These calculated values have been blurred a little, so none is exact.

In approximate r2SCAN, the binding energy (positive if they attract) (C_O(+4) + S_O(+2) → C_O–S_O(+6)) associated with C on O's site next to S on O's site in β-Ga2O3 (C2/m) (remark: C_O–S_O(+6) may not be converged; the host may rearrange around C_O–S_O(+6)) is -0.5 eV.
With approximate HSE06, the binding energy (positive if they attract) (Fermi level at the valence band's top) for Liᵢ-Li_Zn in wurtzite zinc monoxide (P6₃mc) (remark: a level of Li_Zn(0) may be missing; Li_Zn probably holds its hole too weakly here) is 1.5 eV.
Entry for Y_Hf-Sc_Hf in ordered Hf₀.₅Zr₀.₅O₂ (Pc, an ordered alloy) (remark: the host may rearrange around Sc_Hf–Y_Hf(+1); the host may rearrange around Sc_Hf(+1)): approximate PBE0 binding energy (positive if they attract) (Sc_Hf(+1) + Y_Hf(0) → Sc_Hf–Y_Hf(+1)) = 0.2 eV.
Result for Hᵢ-Zr_Al in w-aluminium nitride, approximate PBE0 level, binding energy (positive if they attract) (Zr_Al(0) + H_i(-1) → Zr_Al–H_i(-1)): 1.2 eV.
Next is Ga on Si's site next to a vacancy of Si in 4H-SiC (P63mc) (remark: Ga_Si–v_Si can rearrange into a lower defect; v_Si can rearrange into a lower defect), where approximate r2SCAN puts the binding energy (positive if they attract) (Ga_Si(-1) + v_Si(-1) → Ga_Si–v_Si(-2)) at about -0.69 eV.
Our approximate PBE0 estimate of the binding energy (positive if they attract) (v_Mg(-1) + v_O(+2) → v_Mg–v_O(+1)) for v_O-v_Mg in magnesium monoxide (MgO) (Fm-3m) is about 2.7 eV.
Density functional theory with approximate r2SCAN puts the binding energy (positive if they attract) (Mg_Hf(-2) + H_i(+1) → Mg_Hf–H_i(-1)) for Mg on Hf's site next to interstitial H in HfZrO4 (Pc, an ordered alloy) at 0.62 eV.
For Mg on Al's site next to N on O's site in rhombohedral LaAlO3 (R-3c), the binding energy (positive if they attract) (Mg_Al(-1) + N_O(+4) → Mg_Al–N_O(+3)) expected from approximate r2SCAN is about 0.84 eV.
The binding energy (positive if they attract) (Y_Zr(-1) + F_i(+1) → Y_Zr–F_i(0)) for Fᵢ-Y_Zr in monoclinic zirconium(IV) oxide (remark: Y_Zr–F_i(0) can rearrange into a lower defect; the host may rearrange around Y_Zr–F_i(0); Y_Zr–F_i can rearrange into a lower defect; F_i(+1) can rearrange into a lower defect; F_i can rearrange into a lower defect), according to approximate r2SCAN, is about 1.58 eV.
Question: For v_Mo-W_Mo in molybdenite (moly disulfide) (P6₃/mmc) (remark: W_Mo–v_Mo(-3) may not be converged; v_Mo(-3) may not be converged), what is the binding energy (positive if they attract) (Fermi level at the conduction band's bottom) in approximate HSE06? Answer: 0.2 eV.
For the binding energy (positive if they attract) (Sn_In(+1) + v_P(-1) → Sn_In–v_P(0)) of v_P-Sn_In in zinc-blende indium monophosphide, approximate HSE06 yields about 0.7 eV.
